{"compound": "In(101) on BN(0001) (layered boron nitride structure)", "method": "ML-r2SCAN+rVV10 with HSE06 band edges", "ΦBn [eV]": 2.68}
{"compound": "BaSnO3–YInO3 heterointerface, pseudomorphic on KTaO3(001)", "method": "an ML model of a dielectric-dependent hybrid + SOC", "remark": "this method failed a lab check", "barrier height for holes going from the first layer to the second layer [eV]": -0.77}
{"compound": "film of ZrRh3(100) (Pm-3m) on NiO(100) (Fm-3m)", "method": "ML-r2SCAN+rVV10 with HSE06 band edges", "remark": "this method failed a lab check", "ΦBn [eV]": 2.45}
{"compound": "melt-quenched amorphous Si0.56Al0.25Li0.19O1.59", "method": "ML-r2SCAN+rVV10", "remark": "a learned potential made the glass", "E_form [eV atom⁻¹]": -2.96}
{"compound": "orthorhombic NaNi5O2(SeO3)2Cl3", "space_group": "Pnma", "method": "ML-r2SCAN+U", "predicted Eg [eV]": 3.42}
{"compound": "melt-quenched amorphous SiScOxNy (Si:Sc = 60:40, O:N = 44:56)", "method": "ML-r2SCAN with HSE06's shift", "remark": "a learned potential made the glass; this method failed a lab check", "predicted E_Tauc [eV]": 4.18}
{"compound": "monoclinic Li2CaNb4O8", "space_group": "P2/m", "method": "ML-DFT (r2SCAN)", "remark": "without LO-TO splitting", "highest Γ-point phonon frequency [cm^-1]": 707}
{"compound": "triclinic Cs5Ba2Mn3V5Se20", "space_group": "P-1", "method": "ML-DFT (r2SCAN)", "incompressibility [GPa]": 16.5}
{"compound": "β-AlIn0.5Ga0.5O3–β-Al0.5Ga1.5O3 heterointerface, pseudomorphic on β-AlIn0.25Ga0.75O3(001)", "method": "an ML model of a dielectric-dependent hybrid + SOC", "remark": "this method failed a lab check", "barrier height for holes going from the first layer to the second layer [eV]": 0.04}
{"compound": "tetragonal BaYO2F", "space_group": "P4/mmm", "method": "ML-DFT (r2SCAN)", "static relative permittivity": 45.0}
{"compound": "LiCu3HfTe4", "space_group": "P-43m", "system": "neutral Te vacancy, Te-rich", "method": "ML-DFT (r2SCAN)", "defect formation enthalpy ΔHf [eV]": 3.88}
{"compound": "monoclinic RhZr4S8", "space_group": "C2/m", "system": "(20-1)-oriented surface", "method": "ML-DFT (r2SCAN)", "surface energy σ [J m-2]": 0.40}